Estimates, from a fitted model

For each compound: ML-estimated hardness [GPa]; ML-estimated Debye temperature [kelvins]; ML-estimated modulus of elasticity [GPa]
VFeNiPd: 2.7, 403, 220
hexagonal Hf2B3 [P63/mmc]: 23, 610, 480
Pd0.5Ta0.5: 3.8, 293, 230
CeCu2Si0.58Ge1.42 [I4/mmm]: 4.7, 323, 150
MnNbHfTiVC5: 25, 656, 410
TbAl9Pd4Ni6: 9, 426, 200
Mn6Si44Cu32N18: 9, 438, 160
Tl0.99Cs0.01Cl: 0.13, 138, 23